ML-r2SCAN predicts that YSb3Se6 in P2_1/m, No. 11 has a crystal binding energy relative to isolated atoms of 3.45 eV/atom.
ML-r2SCAN predicts that Y3Pa3MnCr4Si13Ge2 in I4/mmm has a crystal binding energy relative to isolated atoms of 5.07 eV/atom.